ML estimates for real and hypothetical materials.

ML-r2SCAN+rVV10 with HSE06 band edges run on fcc Pt(111) on top of tetragonal BaSrTi2O6(110) [perovskite (100)] (remark: this method failed a lab check) finished: Schottky barrier to the conduction band = 0.70 eV
ML-r2SCAN+rVV10 run on Rh(111)/Al-ended Ti2AlN(0001) stack (remark: this method failed a lab check) finished: interfacial work of separation = 5.07 J/m²
ML-r2SCAN with HSE06 band edges run on AuPb2 on BAs(001) (remark: this method failed a lab check) finished: Schottky barrier to the conduction band = 1.41 eV
ML-r2SCAN+rVV10 run on Cs5BaTaP4 (space group Cc) finished: enthalpy of formation = -0.75 eV per atom